Estimates, from a fitted model

Columns: ML-estimated microhardness [GPa]; ML-estimated rigidity modulus [GPa]; ML-estimated Debye temperature θ_D [K]; ML-estimated maximum zone-centre phonon frequency [cm⁻¹]
Y$_{0.31}$Zr$_{0.69}$Fe$_2$: 8.0, 62, 392, 311
Ti$_{0.32}$Sb$_{0.7}$S$_2$: 1.30, 19.3, 244, 411
Mn$_5$SiAu$_2$: 4.99, 54, 292, 333
PtHoS: 4.38, 47.4, 243, 292
Co$_{0.36}$Zr$_{0.64}$C: 16.5, 133, 610, 808
Cr$_{17}$Ge$_{31}$: 4.64, 72, 435, 261
N2MnNi: 7.8, 81, 518, 672
Ba$_3$P$_2$: 2.05, 16.7, 193, 234
Al$_{0.878}$Ga$_{0.056}$Fe$_{0.156}$Ti$_{0.91}$: 6.8, 72, 528, 395
MgBi: 1.02, 15.9, 159, 188
Al$_{1.02}$Fe$_{0.417}$Cu$_{0.146}$Pt$_{0.417}$: 6.9, 75, 384, 387
Y$_2$S: 2.92, 41.2, 318, 270
Ta$_{0.72}$Si$_{0.28}$: 15.7, 113, 315, 389
RbBaSb: 1.20, 9.8, 143, 122
La$_{2.61}$NbHo$_{0.39}$O$_7$: 6.3, 65, 412, 822
ScO2: 10.4, 88, 685, 855
Ge$_4$ScN$_3$: 7.9, 66, 443, 628
V$_3$Co$_3$Ni$_3$Pd: 3.39, 86, 449, 304
PrMn2C2: 8.0, 75, 445, 704
Ca$_2$LuSbO$_6$: 8.2, 82, 494, 740
NiSn$_2$: 3.73, 36.6, 243, 179
In$_9$Rh: 1.22, 17.4, 156, 167
ZrN$_{0.8883}$Ir$_{0.0468}$: 17.5, 139, 535, 550
Cr$_{0.71}$Co$_{0.29}$ [Im$\bar{3}$m]: 7.0, 100, 529, 324
ErMn$_3$: 4.87, 56, 310, 251
LaAlPt4: 6.3, 68, 274, 307
Fe$_{0.86}$AsPd$_{0.14}$: 7.9, 73, 386, 316
Ru4Mg3: 4.55, 61, 364, 348
Zr$_2$SiC: 6.2, 104, 531, 579
BaOs$_4$P$_{12}$: 11.8, 105, 484, 517
EuPr$_2$O$_4$: 6.6, 52, 347, 486
Cu$_{0.2}$Pd$_{0.8}$: 1.23, 49.3, 289, 220